crystal & symmetry & method & heat of formation [eV/atom] \\
\hline
ScInGa$_{3}$Si$_{3}$N$_{9}$ & Cmc2$_{1}$ & ML-r²SCAN & -0.98 \\
CsMg$_{3}$Ga$_{2}$BO$_{11}$ & P2$_{1}$ & ML-r²SCAN & -2.05 \\
Sc$_{4}$GaO & Cmcm & ML-r²SCAN & -1.31 \\
Ni$_{20}$ZnPt$_{14}$ & Fm$\bar{3}$m & ML-r²SCAN & -0.10 \\
Fe$_{3}$Al$_{2}$F$_{2}$ & P2/m & ML-r²SCAN & -1.12 \\
Ba$_{3}$SbP & Pba2 & ML-HSE06+D3 & -1.21 \\
Hf$_{3}$Ta$_{3}$In$_{2}$CN & Amm2 & ML-r²SCAN & -0.67 \\
Lu$_{3}$Hf$_{2}$ScSn$_{2}$Se$_{12}$ & P$\bar{1}$ & ML-r²SCAN & -1.56 \\
BiGaO$_{2}$(CO$_{3}$) & P$\bar{1}$ & ML-r2SCAN+rVV10 & -1.64 \\
CoPd2 & Pnma & ML-r²SCAN & 0.01 \\
Rh$_{2}$AgZn$_{3}$ & P4$_{2}$/nbc & ML-r²SCAN & -0.37 \\
Bi$_{2}$PoTe$_{2}$ & R$\bar{3}$m & ML-r²SCAN & -0.22 \\